- amorphous tantalum lanthanum oxide (La/(Ta+La) = 0.28): ML-r2SCAN with HSE06's shift (remark: a learned potential made the glass; this method failed a lab check) estimated Tauc gap energy ET 4.85 eV
- Ga3O3(PO4) [R3m, no. 160], Cu dopant on a Ga site: ML-hybrid DFT (HSE06) (remark: further charges may be stable) ε(0/+1) − Ev 0.36 eV
- Li4SiB2 [P-6m2, no. 187]: ML-DFT (r2SCAN) compression modulus 53 GPa
- Li3YBr6 [C2, no. 5]: ML-r2SCAN+rVV10 hole effective mass 1.93 m_e